Approximate values: calculated results with some random noise added.

We consider sulfur diffusing interstitially in AlAs (charge state 0), for which the approximate HSE06 three-dimensional migration energy is about 1.00 eV.
The approximate HSE06 data give the three-dimensional migration energy for potassium diffusing interstitially in ZnTe (charge state +1) (remark: The lowest form's or the saddle's largest moves, in the smaller cell and then in HSE06, add up to over 0.8 Å, so HSE06's value is less sure) as about 1.38 eV.
In approximate r²SCAN, the three-dimensional migration energy associated with the hafnium–vacancy pair moving on the indium sublattice in InP (charge state -2) is 1.77 eV.
What does approximate r²SCAN give for the three-dimensional migration energy of Mo migration by the vacancy mechanism in Ru (P63/mmc, hcp, on Ru's site, paired with a vacancy of Ru)? about 2.41 eV.
